The following values are all machine-learning estimates of the named functional's results, rather than calculations or measurements. Some random noise has been added.

Within the surrogate DFT-HSE06 approximation, the pair binding energy for neutral pair from neutral constituents (energy cost of separating the pair) for a nitrogen interstitial defect adjacent to silver at the gallium position in CuAu-I ordered InGaAs2 (P-4m2, an ordered alloy) takes the value about 0.7 eV.
The predicted best-site segregation energy (interface minus semiconductor interior) for S at an interstitial site sitting between the Ca (fcc) film and the Si (001) surface (remark: an idealized interface), using surrogate DFT-r2SCAN, is about -5.86 eV.
At the surrogate DFT-HSE06 level, the binding energy (positive if they attract) (between neutral defects) for a Sb dopant on a Ga site neighboring an interstitial Zn atom (Sb_Ga–Zn_i) in wurtzite GaN (P6_3mc, hexagonal) is 0.39 eV.
Surrogate DFT-r2SCAN predicts the interface segregation energy for N at an interstitial site at the interface of Si (001) with an overlayer of TiAl2 (remark: an idealized interface) to be about -3.2 eV.
The segregation energy (energy change on moving the dopant from inside the semiconductor to its most stable interface site) for interstitial Sc at the SiGe (001) face beneath a layer of Na (bcc) (remark: an idealized interface), according to surrogate DFT-r2SCAN, is -1.8 eV.
Going by surrogate DFT-HSE06, the stepwise interstitial binding energy for an interstitial Ta atom held at a vacancy whose nearest neighbours include one C in silicon (remark: all defects neutral) should be 4.2 eV.
For Nb on La's site next to interstitial S in hexagonal La2O3 (P-3m1), the binding energy E_b (energy cost of separating the pair) for neutral defects at the surrogate DFT-HSE06 level of theory is 4.3 eV.
Turning to Br on Ge's site next to P on Ge's site in diamond-cubic Ge (Fd-3m), the surrogate DFT-HSE06 binding energy (positive if they attract) (between neutral defects) amounts to about 1.2 eV.
When the Pd (111)/wurtzite-type ZnO (10-10) interface with Cl at an areal density of 9.0 nm^-2 (remark: not checked against measurements) is treated with surrogate DFT-r2SCAN, the relaxed interfacial work of separation is 0.2 J/m2.
For the (Co_i–Pd_Ge) defect complex in zinc-blende SiGe (ordered alloy structure), we find the surrogate DFT-HSE06 binding energy (energy released on pairing) for neutral defects to be 1.19 eV.
The surrogate DFT-HSE06 number for the trap binding energy (last interstitial only, all species neutral, positive if trapped) of the Zr_i defect attached to a vacant site bordered by three Be in substitutional positions in diamond-cubic Ge is about 2.8 eV.
Note on an extra Au atom between lattice sites in the interfacial region of a-Hf0.6Mg0.4O1.6/Si (001) (remark: an idealized interface; a learned potential made the glass): segregation energy (energy change on moving the dopant from inside the semiconductor to its most stable interface site) with surrogate DFT-r2SCAN is -1.86 eV.
Q: What is the surrogate DFT-HSE06 binding energy (positive if they attract) (between neutral defects) for a pair made of Sb on the Zr site and Mg on the Hf site in ordered Hf0.5Zr0.5O2 (Pc, an ordered alloy)? A: about 4.70 eV.
For a system consisting of the V_{Si}–S_{N} pair in beta-silicon nitride, the surrogate DFT-HSE06 Eb (energy released on pairing) for neutral defects is about 7.1 eV.
